Properties predicted by machine learning for known or invented materials (not first-principles results):

Q: What does ML-r2SCAN give for CrMn3Sr4O12 [Im-3]?
A: The cohesive energy per atom is 5.3 eV atom⁻¹.